These calculated values have been blurred a little, so none is exact.

For the P6_3mc CdSe(10-10)/P4/nmm BaHCl(001) heterojunction, the conduction band offset ΔEc (positive if lower in BaHCl) at the approximate r²SCAN+rVV10 with HSE06 band edges level of theory is about -2.29 eV.
Result for P41212 SiO2(100) on R3m BaTiO3(11-20), approximate r²SCAN+rVV10 with HSE06 band edges level, conduction band offset ΔEc (positive if lower in BaTiO3): about 2.02 eV.
Entry for R-3m RbLuSe2(0001) on I4/mmm SrO2(001): approximate r²SCAN+rVV10 with HSE06 band edges conduction band offset ΔEc (positive if lower in SrO2) = 1.90 eV.
The conduction band offset ΔEc (positive if lower in BeTe) obtained with approximate r²SCAN+rVV10 with HSE06 band edges for the C2/m Al2O3(100)/F-43m BeTe(110) heterojunction is about 0.7 eV.
